# Properties predicted by machine learning for possibly hypothetical materials (not calculations)

At the ML-r²SCAN level, O in the Rh matrix (T = 900 K) shows a GB segregation free energy of -1.11 eV. According to ML-r²SCAN, Zn in the Ta matrix (T = 450 K) has a GB segregation free energy of -0.79 eV. According to ML-r²SCAN, Ca in the Ru matrix (T = 650 K) has a GB segregation free energy of -1.15 eV. According to ML-r²SCAN, Sb in Cu at 700 K has a GB segregation free energy of -0.72 eV. At the ML-r²SCAN level, F in the Ni matrix (T = 800 K) shows a GB segregation free energy of -1.42 eV. According to ML-r²SCAN, Hf in the Pt matrix (T = 700 K) has a GB segregation free energy of -0.04 eV. At the ML-r²SCAN level, Tc in the Mo matrix (T = 600 K) shows a GB segregation free energy of -0.37 eV. According to ML-r²SCAN, I in the Ag matrix (T = 600 K) has a GB segregation free energy of -0.63 eV.